Machine-learning estimates, not calculations

Q: What does ML-estimated r2SCAN+rVV10 give for P4/mmm TaRu(110) on F-43m AlSb(100) (remark: this method failed a lab check: work of separation)?
A: The interface separation energy is 2.27 J/m^2.

Q: What does ML-estimated r2SCAN+rVV10 give for Im-3m Nb(110) on Pbcn CaNb2O6(010) (remark: this method failed a lab check: work of separation)?
A: The interface separation energy is 2.02 J/m^2.